Properties predicted by machine learning (not simulated directly).

Formula	Method	Remark	Static relative permittivity
Si<sub>0.37</sub>Ge<sub>0.33</sub>B<sub>0.15</sub>Y<sub>0.15</sub>O<sub>1.85</sub> glass	ML-r2SCAN meta-GGA	a learned potential made the glass	6.45
amorphous Si60H25C8N7 at 2.295 g/cm³	ML-r2SCAN meta-GGA	a learned potential made the glass	13.9
amorphous Si82Mg18 oxynitride with 40% N	ML-r2SCAN meta-GGA	a learned potential made the glass	6.95
amorphous Sr82Cu18 oxide	ML-r2SCAN meta-GGA	a learned potential made the glass	13.7